Read every value below as a machine-learned estimate of what the stated method would give, not as a calculation or measurement. Some random noise has been added.

For a system consisting of an overlayer of lead (001) on Si-terminated trimolybdenum silicide (110) with F impurities at 4.5e14 cm⁻² at the buried interface (remark: this method has passed no lab check, and failed one on pairs that react), the surrogate r2SCAN+rVV10 relaxed work of separation (cost per unit area of detaching the film, with the impurity on the more favourable face) is 0.9 J m-2.
For the interfacial work of separation of molybdenum (110) on tetragonal zirconia-type hafnium oxide (101) with Zr at an areal density of 11.9 nm^-2 where the two meet (remark: not checked against measurements), surrogate DFT-r2SCAN yields 1.87 J m-2.
In this work, the relaxed adhesion energy (work per area to split the interface, minimized over which surface keeps the impurity) for the interface between tin (100) and hafnium disilicide (111) containing Ti impurities at 6.1e14 cm⁻² (remark: this method has passed no lab check, and failed one on pairs that react) at the surrogate r2SCAN+rVV10 level is 2.7 J m-2.
The surrogate r2SCAN+rVV10 number for the work of separation (relaxed separated slabs minus the joined interface, per unit area, with the impurity on its preferred side) of the indium (101)-on-dinickel silicide (210) interface carrying 0.50 ML of Cl (remark: this method has passed no lab check, and failed one on pairs that react) is about 1.3 J m-2.
